Calculated results with some random noise added

| formula | symmetry | case | functional | remark | result |
|---|---|---|---|---|---|
| β-Ga2O3 | - | interstitial Fe in the +3 charge state, unpaired electrons: 5 | approximate r2SCAN | - | kinetic barrier to long-range diffusion (along [0 1 0]) 0.64 eV |
| AlN | - | interstitial B atoms in the -1 charge state, wurtzite, unpaired electrons: 2 | approximate r2SCAN | If the spin changes on the way, to 0 unpaired electrons, the barrier in r2SCAN could be as low as 0.70 eV; In HSE06 the form with 0 unpaired electrons is 0.08 eV lower, and its own barrier is 0.64 eV | diffusion barrier (within the (0 0 1) plane) 1.83 eV |
| bixbyite In2O3 | - | vacancy-assisted Zn on In sites (with V_In) with charge -4 | approximate HSE06 | The guest and the vacancy have formal charges of one sign, so they may repel, and be kept together only by the definition | migration enthalpy (in all three dimensions) 1.72 eV |
| orthorhombic Si2N2O | - | mobile interstitial S in the 0 charge state | approximate r2SCAN | - | migration barrier (along [0 0 1]) 0.13 eV |
| Cu2O | Pn-3m | aluminum migration by the interstitial mechanism, cuprite, charge +1 | approximate HSE06 | The r2SCAN search in the smaller supercell gave a path whose top lies 0.6 eV above this path's highest saddle in that same cell; r2SCAN's barrier changed by +0.35 eV from the smaller supercell to the larger, so it may not be converged in the cell's size; In r2SCAN a form with the displaced host atom further from the guest, or the host further rearranged, lies up to 0.2 eV below the lowest compact form | migration barrier (in all three dimensions) 1.07 eV |
| hafnon, HfSiO4 | - | +2 state of interstitial Be atoms | approximate r2SCAN | - | kinetic barrier to long-range diffusion (along [0 0 1]) 0.49 eV |
| ZrO2 | - | interstitial C atom in charge state -2, monoclinic | approximate HSE06 | - | long-range migration barrier (within the (1 0 0) plane) 1.84 eV |
| LaAlO3 | R-3c | migration of interstitial Mn, rhombohedral, charge +2, unpaired electrons: 3 | approximate r2SCAN | - | activation energy for migration (in all three dimensions) 2.31 eV |